Surrogate-model predictions

ML-predicted HSE06 gives Be on Si's site next to In on C's site in 3C-SiC (space group F-43m) a pair binding energy at total charge -1 of 2.75 eV.

ML-estimated HSE06 predicts that the Cu_i defect adjacent to the F_i defect in α-quartz SiO2 (space group P3221) has a fixed-charge binding energy for Cu_i(-1) + F_i(-1) → Cu_i–F_i(-2) of -0.33 eV.